A fitted model's guesses for possibly hypothetical materials:

[ML-r2SCAN+rVV10] 1L-α-In2Se3 (octahedral In down) contacted by IrTe2: unrelaxed work of separation W_sep = 0.33 J/m2
[ML-DFT (r2SCAN)] BaSnIrO6 (space group P-31c): hole effective mass m_h* = 4.0 m_e
[ML-DFT (r2SCAN)] Pd3HfY2 (space group P-3m1): bulk modulus K = 111 GPa
[ML-r2SCAN+U] Rh16CoZn15O48 (space group Cc): bulk modulus K = 182 GPa
[ML-r2SCAN+rVV10 with HSE06 band edges] I41/a CaZnF4(001) on P-3m1 Sm2O2Se(01-11) (remark: 4f levels left out): ΔE_v (CaZnF4 relative to Sm2O2Se) = -4.78 eV
[ML-DFT-PBEsol] IrScY (space group P2): electrical resistivity at 300 K = 160 micro-ohm cm
[ML-DFT (r2SCAN)] NiBAsO5 (space group C222): r2SCAN high-frequency relative permittivity = 3.60
[ML-DFT (r2SCAN)] Os (space group Pm-3n), isolated Sr solute atom: impurity solution energy relative to its pure element = 5.95 eV
[ML-r2SCAN+rVV10] amorphous Ge27In6Se58S9 (remark: a learned potential made the glass): volumetric mass density = 4.18 g/cm³
[ML-DFT (r2SCAN)] Cu3PdY2(001) surface (space group Pmm2): work function = 3.41 eV
[ML-r2SCAN and r2SCAN+rVV10] MgCaBaSbAs (space group Cmc21): electronic part of the relative permittivity (ε_el) = 8.5
[ML-r2SCAN+rVV10] bilayer of NiSiAs (remark: this method failed a lab check): interfacial work of separation = 0.431 J/m2
[ML-r2SCAN+rVV10] amorphous Si95B5 oxynitride with 50% N (remark: a learned potential made the glass): energy of formation = -1.88 eV atom⁻¹
[ML-DFT (r2SCAN)] La3YW2 (space group C2/m): heat of formation = 0.16 eV atom⁻¹
[ML-hybrid DFT (HSE06)] Zr5BaN7 (space group Cmcm): estimated band gap = 0.00 eV
[ML-hybrid DFT (HSE06)] Cs3NbO4 (space group I4/mmm): estimated band gap = 4.75 eV